Estimates for ideal, clean interfaces

Compound & Theory & Remark & Work of separation [J/m²] \\
\hline
Fm-3m LaSe(100) on Fm-3m ThN(111) & estimated r2SCAN+rVV10 & - & 1.58 \\
B2 TbZn(100)/M-fergusonite PrNbO$_{4}$(22$\bar{1}$) & estimated r2SCAN+rVV10 & this method failed a lab check: work of separation & 2.01 \\
P63/mmc PtSn(10-10) on Pnma NiSi(001) & estimated r2SCAN+rVV10 & - & 2.16 \\
B1 NdS(100)/cubic Rb$_{2}$TeCl$_{6}$(110) & estimated r2SCAN+rVV10 & this method failed a lab check: work of separation & 0.95 \\